# Approximate values from a learned model

crystal, space group, theory, "ωp,min [eV]"
rhombohedral Ca2 Ge4 In8 Pt3 Re1 Ti3, R-3m, ML-r²SCAN, 1.36
orthorhombic ordered Ni2In0.5Ga0.5, Pnma, ML-r²SCAN, 3.02
tetragonal ordered Pd3Mg0.5Zn0.5, P4/mmm, ML-r²SCAN, 5.65
orthorhombic Ga4 Ir1 Sr2 Zn1, Amm2, ML-r²SCAN, 2.90
monoclinic Ag3 Mg2 Sn1, P2/m, ML-r²SCAN, 5.36
NbCr6Ta2, C2/m, ML-r²SCAN, 3.36
tetragonal Ni2 Sn1 Y1, I4/mmm, ML-r²SCAN, 3.39
tetragonal Au1 Co1 Sb1, P4/nmm, ML-r²SCAN, 3.83
orthorhombic Ag1 Ga3 Ti2, Imm2, ML-r²SCAN, 1.61
orthorhombic Ir1 Rh2 Zn8, Immm, ML-r²SCAN, 3.18
orthorhombic Au1 Bi3 Ni5 Sn3, Cmmm, ML-r²SCAN, 3.66
tetragonal La1 P7 Ru12 Y1, P4/nmm, ML-r²SCAN, 2.00
LaZn3Ir, P21/m, ML-r²SCAN, 2.95
orthorhombic Au1 Fe5 Sc6, Cmmm, ML-r²SCAN, 3.88
Ba2AgAuRu, P21/m, ML-r²SCAN, 1.51
hexagonal Au2 Mg3 Y3 Zn1, P-62m, ML-r²SCAN, 2.84